Every entry in this file is a machine-learned estimate of what the listed functional would return, not a calculated or measured result. Some random noise has been added.

The short answer is that the estimated DFT-r2SCAN dopant segregation energy (positive if the dopant prefers the semiconductor interior to every interface site) for TaRh₃ (relaxed from COD 1537859) on SiGe(001) with sulfur substituting for Si at the interface (remark: an idealized interface) is -1.18 eV.
Checked the estimated DFT-r2SCAN interface segregation energy (referenced to the dopant inside the semiconductor, negative if the best interface site attracts it) for carbon at an interstitial site at the plane of contact between Y₅Ge₃ (Mn5Si3 type) and Si(001) (remark: an idealized interface) and got -2.8 eV.
The entry for a single tungsten interstitial where V (bcc) meets Ge(001) (remark: an idealized interface) records the estimated DFT-r2SCAN bulk-to-interface segregation energy as about -4.36 eV.
Estimated DFT-r2SCAN puts the interfacial segregation energy (energy at the preferred interface site, taking the semiconductor interior as zero) for a substitutional indium atom located at the Si(111)/Pt boundary (remark: an idealized interface) at about -2.1 eV.
Here the segregation energy (negative when the best interface site is more stable than a site inside the semiconductor) for an extra molybdenum atom between lattice sites located at the SiGe(110)/YTe boundary (remark: an idealized interface) is given by estimated DFT-r2SCAN as -1.3 eV.
With estimated DFT-r2SCAN, the dopant segregation energy (positive if the dopant prefers the semiconductor interior to every interface site) for a substitutional magnesium atom at the interface that SiGe(001) forms with TiPdGe (remark: an idealized interface) is -1.73 eV.
The estimated DFT-r2SCAN number for the dopant segregation energy (best interface site relative to the semiconductor interior, negative if the interface is preferred) of boron occupying one Si site at the interface of Ni₃B (relaxed from COD 8102955) on Si(110) (remark: an idealized interface) is about -0.59 eV.
The short answer is that the estimated DFT-r2SCAN dopant segregation energy (best interface site relative to the semiconductor interior, negative if the interface is preferred) for a single zirconium interstitial at the interface that Si(001) forms with La (fcc) (remark: an idealized interface) is about -1.4 eV.
In estimated DFT-r2SCAN, the bulk-to-interface segregation energy associated with the silver interstitial where PtIn₂ meets Ge(001) (remark: an idealized interface) is about -1.67 eV.
Entry for an interstitial vanadium atom at the interface that Ge(110) forms with ZrSi (remark: an idealized interface): estimated DFT-r2SCAN best-site segregation energy = -2.8 eV.
We consider one aluminum atom in place of a host Si atom at the interface between PtGe and Si(111) (remark: an idealized interface), for which the estimated DFT-r2SCAN interface segregation energy (referenced to the dopant inside the semiconductor, negative if the best interface site attracts it) is -1.6 eV.
Within estimated DFT-r2SCAN, the segregation energy (minimum dopant energy over interface sites minus its energy within the semiconductor) for the PdGe/Si(001) heterointerface hosting selenium at a site normally held by Si (remark: an idealized interface) comes to -1.66 eV.
The estimated DFT-r2SCAN prediction for the segregation energy (minimum dopant energy over interface sites minus its energy within the semiconductor) of the N_Si substitutional defect where Cd (hcp) meets Si(110) (remark: an idealized interface) is -2.6 eV.
Note that the estimated DFT-r2SCAN minimum segregation energy (interface minus semiconductor interior, at the most favourable site) for the C_i defect at the junction of Gd₃Si₅ (AlB2 type with ordered vacancies) and Ge(111) (remark: an idealized interface) is about -3.9 eV.
